Estimates, from a fitted model

Zr3AlH5 is known to have a room-temperature ML-estimated Young's modulus E of 261 GPa.
For comparison, Ti0.36Ta0.43V0.21C0.93N0.07 has an ML-estimated modulus of elasticity of 477 GPa.
In addition, the ML-estimated Young's modulus of Tm2Pt2O7 is 240 gigapascals.